{"compound": "Ti4CS3", "space_group": "R-3m", "method": "ML-DFT (r2SCAN)", "interband ε_2 at 1.5 eV": 20.4}
{"compound": "YBi2O4I", "space_group": "P4/mmm", "method": "ML-r2SCAN shifted to the HSE06 gap", "estimated E_onset − E_g [eV]": 0.495}
{"compound": "Ti2WC3", "space_group": "P-3m1", "method": "ML-DFT (r2SCAN)", "√⟨v_F²⟩ [×10⁵ m/s]": 5.61}
{"compound": "SnP3O9", "space_group": "P312", "method": "ML-DFT (r2SCAN)", "elastic modulus c11 [GPa]": 78}
{"compound": "Zn4TeSe2S", "space_group": "I-42m", "method": "ML-DFT (r2SCAN)", "magnitude of the hydrostatic piezoelectric coefficient d_h [pC/N]": 0.04}
{"compound": "NiMn2Te4", "space_group": "C2/m", "method": "ML-DFT (r2SCAN)", "P(E_F) [%]": 76}
{"compound": "Lu4FeCo3Rb4", "space_group": "Pmmm", "method": "ML-DFT-PBEsol", "largest local moment [μ_B]": 1.30}
{"compound": "CaZr4S8", "space_group": "C2/m", "method": "ML-DFT (r2SCAN)", "volumetric mass density [g/cm^3]": 3.53}
{"compound": "strontium lutetium oxide (SrLu2O4)", "space_group": "P2_1/c", "method": "ML-r2SCAN with spin–orbit coupling", "spin splitting of the conduction band [meV]": 0.0}
{"compound": "C15H11FO3S", "space_group": "P-1", "method": "ML-r2SCAN+rVV10 shifted to the HSE06 gap", "long-wavelength limit of the optical refractive index n_∞": 1.80}
{"compound": "AlCu2SnW4", "space_group": "R-3m", "method": "ML-DFT (r2SCAN)", "bulk modulus (K) [GPa]": 199}
{"compound": "Sr2RhAlS5", "space_group": "P2", "method": "ML-r2SCAN+rVV10 and r2SCAN", "piezoelectric voltage constant g_33 maximized over crystal orientation [mV m/N]": 84}